Calculated results with some random noise added

formula  symmetry  system  method  remark  result
zincblende indium monophosphide  -  Mg(In)-Se(P) pair  approximate DFT-HSE06  -  E_bind (neutral defects, positive = bound) 1.61 eV
wurtzite BeO  P63mc  Li on Be's site next to a vacancy of O  approximate DFT-HSE06  Li_Be–v_O(-3) is lower with its parts further apart  E_bind ((Li(Be)-V(O))⁻³ formed from Li(Be)⁻¹ + V(O)⁻², positive = bound) -1.03 eV
diamond cubic elemental silicon  Fd-3m  C(Si)-Liᵢ pair  approximate DFT-HSE06  -  E_bind (neutral defects, positive = bound) 0.22 eV
diamond (carbon)  -  N(C)-N(C) pair  approximate DFT-HSE06  -  E_bind ((N(C)-N(C))⁺¹ formed from N(C)⁰ + N(C)⁺¹, positive = bound) 2.06 eV
zirconium(IV) silicate (ZrSiO₄)  I4₁/amd  F(O)-Hᵢ pair  approximate DFT-HSE06  -  E_bind (Fermi level in the middle of the gap, positive = bound) -0.21 eV
InGaZnO4  P2/m  N on O's site next to a vacancy of Zn, an ordered alloy  approximate DFT-HSE06  N_O–v_Zn can rearrange into a lower defect  E_bind ((N(O)-V(Zn))⁻² formed from N(O)⁰ + V(Zn)⁻², positive = bound) -0.04 eV
4H-carborundum  P6₃mc  Sc(Si)-V(Si) pair  approximate DFT-HSE06  Sc_Si–v_Si(-2) can rearrange into a lower defect; Sc_Si–v_Si can rearrange into a lower defect; v_Si can rearrange into a lower defect  E_bind ((Sc(Si)-V(Si))⁻² formed from Sc(Si)⁻¹ + V(Si)⁻¹, positive = bound) -0.37 eV
alpha-gallium mononitride  -  Ca(Ga)-Hᵢ pair  approximate DFT-HSE06  -  E_bind (neutral defects, positive = bound) 3.66 eV
h-boron nitride  P6₃/mmc  C(N)-Mg(B) pair  approximate DFT-HSE06  C_N–Mg_B(-2) has rearranged away from the named sites  E_bind ((C(N)-Mg(B))⁻² formed from C(N)⁻¹ + Mg(B)⁻¹, positive = bound) 0.8 eV
HfO2  Pca21  vacancy of Hf next to interstitial H  approximate DFT-HSE06  the host may rearrange around v_Hf–H_i(0); the host may rearrange around v_Hf(-1); v_Hf can rearrange into a lower defect  E_bind ((V(Hf)-Hᵢ)⁰ formed from V(Hf)⁻¹ + Hᵢ⁺¹, positive = bound) 1.84 eV
2H-tungsten(IV) selenide  -  O(Se)-V(W) pair  approximate DFT-HSE06  -  E_bind (neutral defects, positive = bound) 0.35 eV
rutile TiO2  P42/mnm  Al on Ti's site next to F on O's site  approximate DFT-HSE06  sensitive to the host's soft mode  E_bind (neutral defects, positive = bound) 2.89 eV